Surrogate-model predictions

According to surrogate r²SCAN+rVV10, the As2Te3(001) (C2/m)/BaMg2Bi2(10-11) (P-3m1) interface has an ideal work of separation (W_sep) of 0.46 J m-2.

At the surrogate r²SCAN+rVV10 level, the PdGa(110) (P213)/NaLuS2(0001) (R-3m) interface (remark: this method failed a lab check: work of separation) shows an ideal work of separation (W_sep) of 0.87 J m-2.

According to surrogate r²SCAN+rVV10, I4/mmm Sr2ZnN2(001) on P-62m CaP(10-10) has an ideal work of separation (W_sep) of 0.84 J m-2.

At the surrogate r²SCAN+rVV10 level, the SnS(100) (Pnma)/RuAl2(001) (Fddd) interface shows an ideal work of separation (W_sep) of 1.22 J m-2.

At the surrogate r²SCAN+rVV10 level, P4/mmm MnPt(001) on P-43m Cu3TaSe4(100) (remark: this method failed a lab check: work of separation) shows an ideal work of separation (W_sep) of 1.48 J m-2.

According to surrogate r²SCAN+rVV10, Pm-3m PdCu3(100) on Pm-3m HoTl(110) has an ideal work of separation (W_sep) of 2.99 J m-2.

According to surrogate r²SCAN+rVV10, I41/amd TiO2(101) on Fm-3m BaO(100) has an ideal work of separation (W_sep) of 1.01 J m-2.

At the surrogate r²SCAN+rVV10 level, the Cu3Sn(100) (Pmmn)/MgI2(0001) (P-3m1) interface (remark: this method failed a lab check: work of separation) shows an ideal work of separation (W_sep) of 0.23 J m-2.

According to surrogate r²SCAN+rVV10, the HfGe2(010) (Cmcm)/SrSb2O6(10-12) (P-31m) interface (remark: this method failed a lab check: work of separation) has an ideal work of separation (W_sep) of 2.27 J m-2.

According to surrogate r²SCAN+rVV10, the ScAl3(110) (Pm-3m)/Cu6Sn5(100) (C2/c) interface has an ideal work of separation (W_sep) of 2.25 J m-2.

According to surrogate r²SCAN+rVV10, the C(111) (Fd-3m)/SnTe(100) (Fm-3m) interface has an ideal work of separation (W_sep) of 2.71 J m-2.

According to surrogate r²SCAN+rVV10, the TiAl(101) (P4/mmm)/WC(10-10) (P-6m2) interface has an ideal work of separation (W_sep) of 4.68 J m-2.

At the surrogate r²SCAN+rVV10 level, N-ended Ti3AlN(001) with a CuPd(110) overlayer (remark: this method has passed no lab check, and failed one on pairs that react) shows a separation work of 3.25 J m-2.

According to surrogate r²SCAN+rVV10, the AlP(110) (F-43m)/NaYS2(10-11) (R-3m) interface has an ideal work of separation (W_sep) of 0.78 J m-2.

At the surrogate r²SCAN+rVV10 level, Bi2O3(−101) with a Cu(001) overlayer (remark: this method failed a lab check: a work of adhesion's change between two substrates) shows a separation work of 1.07 J m-2.

At the surrogate r²SCAN+rVV10 level, P42/mnm Ti2N(111) on Fm-3m Co2MnGa(111) shows an ideal work of separation (W_sep) of 4.44 J m-2.

According to surrogate r²SCAN+rVV10, Fm-3m NbN(100) on Pm-3m NdHg(100) has an ideal work of separation (W_sep) of 2.06 J m-2.

At the surrogate r²SCAN+rVV10 level, I4/mmm NbGa3(101) on Fm-3m Li2Te(110) (remark: this method failed a lab check: work of separation) shows an ideal work of separation (W_sep) of 0.88 J m-2.

At the surrogate r²SCAN+rVV10 level, Cmcm FeAl6(100) on P42/nmc HfO2(100) (remark: this method failed a lab check: work of separation) shows an ideal work of separation (W_sep) of 1.96 J m-2.

At the surrogate r²SCAN+rVV10 level, the Ba3TiS5(001) (I4/mcm)/FeSi(100) (P213) interface shows an ideal work of separation (W_sep) of 1.02 J m-2.

According to surrogate r²SCAN+rVV10, the HfB12(100) (Fm-3m)/ZrSi(010) (Cmcm) interface has an ideal work of separation (W_sep) of 3.54 J m-2.

According to surrogate r²SCAN+rVV10, the In(001) (I4/mmm)/LuPd(100) (Pm-3m) interface has an ideal work of separation (W_sep) of 2.62 J m-2.

According to surrogate r²SCAN+rVV10, the Pt(111) (Fm-3m)/BiOBr(001) (P4/nmm) interface (remark: this method failed a lab check: work of separation) has an ideal work of separation (W_sep) of 0.48 J m-2.

According to surrogate r²SCAN+rVV10, Fm-3m Ag(100) on P-6m2 TaN(10-10) has an ideal work of separation (W_sep) of 1.68 J m-2.